Neural-network predictions for real and hypothetical materials (not simulated directly)

Within ML-r2SCAN+rVV10, the (118) surface plane of P₃O₂S₃ (I4/mmm) is found to have a surface energy σ of 0.1 J/m².
gittinsite (CaZrSi₂O₇) was studied in ML-r2SCAN+rVV10, where its effective hole mass equals 3.2 m_0.
Within ML-r²SCAN, the Ge (111)/RhTe interface is found to have an interface energy per unit area of 0.0 J/m².
Within ML-r2SCAN with HSE06 band edges, Ni at the Cu position (Ni_Cu) in cuprite cuprous oxide (remark: further charges may be stable) is found to have a (0/1+) defect level above the top of the valence band of 0.5 eV.
monolayer WSSe (S side down) on PdBi2 was studied in ML-r2SCAN+rVV10, where its unrelaxed work of separation W_sep equals 0.3 J/m².
RbSrCaSiO₄Cl (Ima2) was studied in ML-HSE, where its estimated energy band gap equals 6.1 eV.
Au₆Ge₂Sb (C2/m) was studied in ML-r²SCAN, where its rigidity modulus equals 15 GPa.
Within ML-r2SCAN+rVV10, Fm-3m Ni(111) on P21/c As2S3(010) (remark: this method failed a lab check) is found to have a work of separation per unit area of 1.7 J/m².
Co₃La on an amorphous HfO₂ substrate was studied in ML-r²SCAN (remark: a learned potential made the glass), where its unrelaxed work of separation equals 2.5 J/m².
CaBeSi₂S₆ (P1) was studied in ML-r2SCAN+rVV10, where its estimated energy band gap equals 3.3 eV.
Within ML-r²SCAN, Al₂O₃-SiO₂-TiO₂-HfO₂ glass (31.3 mol% SiO₂, 21.8 mol% TiO₂ and 10.9 mol% HfO₂, balance Al₂O₃) (remark: a learned potential made the glass) is found to have a static relative permittivity of 10.
Within ML-r2SCAN+rVV10, H₅₃Hf₃₈N₉ glass (ρ = 2.503 g/cm³) (remark: a learned potential made the glass) is found to have an elastic modulus of 199 GPa.
Within ML-r2SCAN+rVV10, the (001) surface of Li2YGe2 (I4/mmm) is found to have a surface energy σ of 1.1 J/m².
Within ML-r²SCAN, Ge₀.₉₄Al₀.₀₆O₁.₉₇ glass (remark: a learned potential made the glass) is found to have a formation energy E_f of -2.1 eV per atom.
Within ML-r2SCAN+rVV10 with HSE06 band edges, K (110) on rock salt-structured KBr (110) is found to have an E_c − E_F at the interface of 0.6 eV.
Within ML-r2SCAN with HSE06 band edges, the Y self-interstitial (Yᵢ) in Y₄Zr₃O₁₂ (P1) (remark: further charges may be stable) is found to have an acceptor ionization energy (1−/0) of 5.2 eV.
Si₀.₉₁Sc₀.₀₉OxNy glass (N/(N+O) = 0.31) was studied in an ML model of a learned potential, where its volumetric mass density equals 2.6 g/cm3.
Within ML-r2SCAN+rVV10 with HSE06 band edges, a film of ZrC (100) on BaSnO₃ (100) (remark: this method failed a lab check) is found to have an E_c − E_F at the interface of -0.3 eV.
B₀.₅₂In₀.₄₈O₁.₅ glass was studied in ML-r2SCAN+rVV10 (remark: a learned potential made the glass), where its volumetric mass density equals 4.8 g/cm3.
CuAu (101) on orthorhombic perovskite-structured YAlO₃ (100) was studied in ML-r2SCAN+rVV10 (remark: this method failed a lab check), where its interface separation energy equals 1.1 J/m².
Ba₃Cr on an amorphous SiO₂ substrate was studied in ML-r²SCAN (remark: a learned potential made the glass; this method failed a lab check), where its WF_eff equals 2.8 eV.
Within ML-r2SCAN+rVV10 with HSE06 band edges, S vacancy in Rb2Zr3Sn5Bi6S26 (Cm) (remark: further charges may be stable) is found to have an acceptor ionization energy (1−/0) of 1.7 eV.
amorphous In5Se44Te51 was studied in ML-r2SCAN+rVV10 (remark: a learned potential made the glass), where its volumetric mass density equals 5.3 g/cm3.
Within ML-r2SCAN+rVV10 with HSE06 band edges, a LiRhO₂ (10-14)/Cu₂ZnGeS₄ (001) stack is found to have a valence band offset of LiRhO₂ with respect to Cu₂ZnGeS₄ of -0.4 eV.